Machine-learning estimates, not calculations

Task: estimate the ML-HSE06 result for the Al_Zr-Cr_i complex in HfZrO4 (Pc) (an ordered alloy) (remark: shallow levels aren't counted).
Answer: +1/0 level, VBM-referenced 3.22 eV

Q: What does ML-HSE06 give for the Al_Hf-Cu_i complex in monoclinic HfO2 (remark: shallow levels aren't counted)?
A: The (+1/0) level measured from the valence band maximum is 2.87 eV.

Task: estimate the surrogate HSE06 result for a nearest-neighbor pair of a Cu interstitial and Zn substituting for Zr in monoclinic ZrO2 (remark: shallow levels aren't counted).
Answer: thermodynamic +2/+1 level above the valence band 0.5 eV

Q: What does surrogate HSE06 give for the Ti_La-Fe_i complex in A-type La2O3 (remark: shallow levels aren't counted)?
A: The ε(+4/+3) referenced to the valence band edge is 1.5 eV.

Q: What does surrogate HSE06 give for Sn replacing a B atom beside Mg at a B site in hexagonal BN (remark: shallow levels aren't counted)?
A: The transition level above valence band (+1/0) is 1.42 eV.

Q: What does ML-HSE06 give for the Cu_i-Zn_i complex in wurtzite ZnO (remark: shallow levels aren't counted)?
A: The location of ε(+4/+3) above the valence band edge is 0.19 eV.

Task: estimate the ML-predicted HSE06 result for a nearest-neighbor pair of a Pt_Si substitution and molybdenum at a silicon site in silicon (remark: shallow levels aren't counted).
Answer: +2/+1 charge-state transition energy above the VBM 0.22 eV

Task: estimate the estimated HSE06 result for the K interstitial paired with an empty Mo lattice site at nearest-neighbour distance in molybdenite (MoS2) (P63/mmc) (remark: shallow levels aren't counted).
Answer: location of ε(0/-1) above the valence band edge 0.34 eV

Q: What does ML-HSE06 give for a complex of La substituting for Si and substitutional P on the Si sublattice in β-Si3N4 (remark: shallow levels aren't counted)?
A: The transition level for +2/+1 relative to the VBM is 0.04 eV.

Task: estimate the surrogate HSE06 result for O substituting for Al paired with the Ni interstitial at nearest-neighbour distance in α-Al2O3 (remark: shallow levels aren't counted).
Answer: +1/0 charge-state transition energy above the VBM 3.18 eV

Q: What does ML-HSE06 give for Zr at a site normally held by Ge directly beside one Cu atom in an interstitial position in rutile GeO2 (P42/mnm) (remark: shallow levels aren't counted)?
A: The (+1/0) level measured from the valence band maximum is 3.67 eV.